Estimates, from a fitted model

Columns: ML-estimated enthalpy of formation [eV atom⁻¹]; ML-estimated elastic modulus [GPa]
tetragonal Te5Ir3 (P4/ncc) = -0.28 111
EuTlO3 = -2.17 130
FeCo2Ni = -0.08 197
monoclinic Ti(GeO3)2 (P21/c) = -2.36 221
YbAg2Br5 = -1.25 22.7
BiI0.2Br0.8 = -0.47 19.9
Na4K8Zn2I2O15 = -1.55 68
Ti4Sb = -0.40 132
OsF4 = -1.68 43.3
YCo = -0.17 89
TlBiF6 = -2.09 61
Cu8Si = -0.05 146
Cs3Ce3HoF18 = -3.81 31.9
YbGeSi2 = -0.44 128
Rb3P11 = -0.32 20.2
orthorhombic Cu3BiSe3 (Pnma) = -0.25 38.3
Dy2Bi2Ru2SeO9 = -2.01 121
Dy4HgO7 = -3.31 152